compound & symmetry & system & functional & result \\
\hline
KRbSr5As4 & Aem2 & - & ML-r²SCAN+rVV10 & direction-averaged phonon thermal conductivity of the isotopically pure crystal at room temperature from the Boltzmann transport equation with r2SCAN 0.85 W/(m K) \\
KRaBiUO$_7$ & P2$_1$/m, No. 11 & - & ML-r²SCAN & direction-averaged phonon thermal conductivity of the isotopically pure crystal at room temperature from the Boltzmann transport equation with r2SCAN 1.49 W/(m K) \\
KCaY(PO$_4$)$_2$ & Pnma, No. 62 & at 300 K & ML-r²SCAN & isotopically pure lattice thermal conductivity 1.49 W/(m K) \\
SrAl2Si4S12 & P4/mcc & at 300 K & ML-r²SCAN+rVV10 & isotopically pure lattice thermal conductivity 1.99 W/(m K) \\
Ce2MnSn2Te5 & C2/m & at 300 K & ML-r²SCAN & isotopically pure lattice thermal conductivity 0.85 W/(m K) \\
Sr$_4$Ca$_{11}$CrO$_{16}$ & P1, No. 1 & - & ML-r²SCAN & direction-averaged phonon thermal conductivity of the isotopically pure crystal at room temperature from the Boltzmann transport equation with r2SCAN 5.0 W/(m K) \\
monoclinic FeMgO6Si2 & Pm & at 300 K & ML-r²SCAN & isotopically pure lattice thermal conductivity 5.2 W/(m K) \\
CuMgBeAlS$_4$ & P2$_1$/c, No. 14 & at 300 K & ML-r²SCAN & isotopically pure lattice thermal conductivity 4.8 W/(m K) \\
RaSrSiO$_4$ & P2$_1$2$_1$2$_1$, No. 19 & at 300 K & ML-r²SCAN & isotopically pure lattice thermal conductivity 1.39 W/(m K) \\
K$_2$ZnSnSe$_4$ & Cmc2$_1$, No. 36 & - & ML-r²SCAN+rVV10 & direction-averaged phonon thermal conductivity of the isotopically pure crystal at room temperature from the Boltzmann transport equation with r2SCAN 0.88 W/(m K) \\
CsTm2CoO5 & Pnma & at 300 K & ML-r²SCAN & isotopically pure lattice thermal conductivity 4.2 W/(m K) \\
Cs$_2$NaLiZrS$_4$ & P-1, No. 2 & temperature: 300 & ML-r²SCAN & direction-averaged phonon thermal conductivity of the isotopically pure crystal at room temperature from the Boltzmann transport equation with r2SCAN 0.53 W/(m K) \\